Crystal & Symmetry & Case & Theory & Remark & Result \\
\hline
Ga5IrSn3O15 & P21/m & (001) surface & ML-r2SCAN & - & IP 6.0 eV \\
non-crystalline Se$_{0.67}$Sb$_{0.24}$As$_{0.09}$ & - & - & ML-r2SCAN+rVV10 & a learned potential made the glass & energy of formation -0.1 eV per atom \\
non-crystalline La$_{0.63}$Zr$_{0.35}$Ge$_{0.02}$O$_{1.69}$ & - & - & ML-r2SCAN with HSE06's shift & a learned potential made the glass; this method failed a lab check & predicted E$_{g}$ (Tauc) 5.2 eV \\
1L-ZrSe$_{2}$ supported on Ni(111) & - & - & ML-r2SCAN+rVV10 with HSE06 band edges & this method failed a lab check & Schottky barrier height for electrons 0.3 eV \\